ML-r²SCAN+rVV10 gives amorphous Si-Sn-O (cation ratio Si:Sn = 73:27) (remark: a learned potential made the glass) a Young's modulus of 68 GPa.

ML-r²SCAN+rVV10 predicts that amorphous Al60Sr22Ti18 oxide (remark: a learned potential made the glass) has a Young's modulus of 98 GPa.

ML-r²SCAN predicts that amorphous Ni-Nb-Ge (30 at.% Nb and 14 at.% Ge, balance Ni) (remark: a learned potential made the glass; the modulus is about 15% above a fully relaxed glass's) has a Young's modulus of 140 GPa.

ML-r²SCAN+rVV10 gives amorphous indium tin phosphorus oxide (Sn/(In+Sn+P) = 0.36, P/(In+Sn+P) = 0.08) (remark: a learned potential made the glass) a Young's modulus of 108 GPa.